Note: every value here is a machine-learned estimate of the named method's result; none was calculated or measured. Some random noise has been added.

The pairing energy (energy cost of separating the pair) for neutral pair from neutral constituents for the Na–Mn complex (Na_{B}–Mn_{i}) in hexagonal BN, according to estimated DFT-HSE06, is 6.9 eV.
If estimated DFT-HSE06 is used for an adsorbed Co atom paired with a single Li atom replacing Mo at nearest-neighbour distance in single-layer MoSe2, the resulting neutral binding energy (referenced to the two isolated neutral defects, positive if pairing is favoured) is 3.0 eV.
In the estimated DFT-HSE06 description of a S–Co defect pair (S_{O}–Co_{Zn}) in B4 zinc oxide, the complex binding energy (energy released on pairing) for neutral defects is 0.5 eV.
Note that the estimated DFT-HSE06 defect binding energy (pair and separate parts all uncharged, positive means bound) for a pair of adjacent defects in single-layer MoSe2 comprising vanadium substituting for Mo and one H atom in place of a host Se atom is about 1.0 eV.
Estimated defect-pair binding energy for one B atom adsorbed on the sheet and the As-on-S substitution on neighbouring sites in single-layer WS2 (remark: all defects neutral) (estimated DFT-HSE06): 2.7 eV.
If you need the Eb (neutral pair from neutral constituents, > 0 is attractive) for N substituting for As adjacent to Sc substituting for Al in zinc-blende AlAs, estimated DFT-HSE06 gives 1.1 eV.
Turning to the (Li_C + Naᵢ) complex in cubic diamond (carbon), the estimated DFT-HSE06 binding energy (positive = bound) for neutral pair from neutral constituents amounts to 7.8 eV.
